Within ML-DFT-r2SCAN, SrLaTm3Ga2S10 [R-3, #148] (at 300 K) is found to have a lattice thermal conductivity of 1.49 W/(m K).